- HfPd2PtRh2 (space group P4/mmm): ML-r2SCAN meta-GGA electron-phonon resistivity at 300 K 14.3 μΩ cm
- RbKPdAs (space group Ama2): ML-r2SCAN meta-GGA electron-phonon resistivity at 300 K 78 μΩ cm
- Pt2Rh5 (space group I4/mmm): ML-DFT (PBEsol) electron-phonon resistivity at 300 K 8.5 μΩ cm
- Bi4Sc5Te (space group I4/m): ML-PBEsol with spin–orbit coupling electron-phonon resistivity at 300 K 25.1 μΩ cm
- Mg3PtZn2 (space group P-3m1): ML-PBEsol with spin–orbit coupling electron-phonon resistivity at 300 K 8.8 μΩ cm
- SbSeTh (space group I4/mmm): ML-PBEsol with spin–orbit coupling electron-phonon resistivity at 300 K 26.8 μΩ cm
- C3PaTi3 (space group Cmcm): ML-r2SCAN meta-GGA electron-phonon resistivity at 300 K 46.1 μΩ cm
- Fe3Cr (space group P63/mmc): ML-DFT (PBEsol) electron-phonon resistivity at 300 K 31.4 μΩ cm